crystal	functional	remark	W_sep (unrelaxed) [J m⁻²]
Ta3Pd on a-SiO2	ML-DFT (r2SCAN)	a learned potential made the glass	1.67
PbIn on amorphous ZrO2	ML-DFT (r2SCAN)	a learned potential made the glass	0.31
crystalline Hf3WC4 on amorphous ZrO2	ML-DFT (r2SCAN)	a learned potential made the glass	2.21
AlCu on amorphous HfO2	ML-DFT (r2SCAN)	a learned potential made the glass	1.90
Ir3Al on a-Al2O3, with 7 interfacial O atoms per nm²	ML-DFT (r2SCAN)	a learned potential made the glass	2.69
crystalline Mn on a-Al2O3	ML-DFT (r2SCAN)	a learned potential made the glass	2.38
crystalline AlV on a-ZrO2, with 4.5 interfacial O atoms per nm²	ML-DFT (r2SCAN)	a learned potential made the glass	2.83
Ta3Be on a-ZrO2	ML-DFT (r2SCAN)	a learned potential made the glass	3.69
Pt3Sn on a-ZrO2, with 4.5 interfacial O atoms per nm²	ML-DFT (r2SCAN)	a learned potential made the glass	2.61
crystalline NOs on a-ZrO2, with 4.5 interfacial O atoms per nm²	ML-DFT (r2SCAN)	a learned potential made the glass	3.05
TaY on a-Al2O3	ML-DFT (r2SCAN)	a learned potential made the glass	3.49
crystalline Ta3NbN4 on a-HfO2	ML-DFT (r2SCAN)	a learned potential made the glass	1.40
largely disordered Ir3Zr on amorphous HfO2	ML-DFT (r2SCAN)	a learned potential made the glass	3.50
BeFe on a-HfO2	ML-DFT (r2SCAN)	a learned potential made the glass	3.07
PtRe on a-HfSiO4	ML-DFT (r2SCAN)	a learned potential made the glass	0.93
MgSc on a-HfO2	ML-DFT (r2SCAN)	a learned potential made the glass	2.83
largely disordered PtTi on amorphous Al2O3	ML-DFT (r2SCAN)	a learned potential made the glass	3.52
largely disordered Pt3Y on a-ZrO2, with 4.5 interfacial O atoms per nm²	ML-DFT (r2SCAN)	a learned potential made the glass	3.79
largely disordered Y3Ru on a-HfO2, with 7 interfacial O atoms per nm²	ML-DFT (r2SCAN)	a learned potential made the glass	3.74
Ba3Cd on a-HfSiO4, with 2 interfacial O atoms per nm²	ML-DFT (r2SCAN)	a learned potential made the glass	2.43
LaSc on a-Al2O3	ML-DFT (r2SCAN)	a learned potential made the glass	3.60
crystalline Pt3HfC4 on a-ZrO2	ML-DFT (r2SCAN)	a learned potential made the glass	2.14
largely disordered Os3Ca on a-ZrO2, with 2 interfacial O atoms per nm²	ML-DFT (r2SCAN)	a learned potential made the glass	3.59
Sr3Y on a-HfO2	ML-DFT (r2SCAN)	a learned potential made the glass	2.90
crystalline Mo3NbN4 on a-Al2O3	ML-DFT (r2SCAN)	a learned potential made the glass	1.53
Ti3Ir on a-HfSiO4	ML-DFT (r2SCAN)	a learned potential made the glass	2.82
crystalline V3Ta on a-Al2O3	ML-DFT (r2SCAN)	a learned potential made the glass	3.65
La3Zr on a-HfSiO4, with 7 interfacial O atoms per nm²	ML-DFT (r2SCAN)	a learned potential made the glass	2.59
crystalline TaWC2 on a-ZrO2, with 7 interfacial O atoms per nm²	ML-DFT (r2SCAN)	a learned potential made the glass	2.68
crystalline HfN on amorphous ZrO2 with 4.5 O/nm² between them	ML-DFT (r2SCAN)	a learned potential made the glass	5.53
crystalline Ti3Au on a-Al2O3	ML-DFT (r2SCAN)	a learned potential made the glass	3.56
Mo3Ni on a-Al2O3	ML-DFT (r2SCAN)	a learned potential made the glass	2.10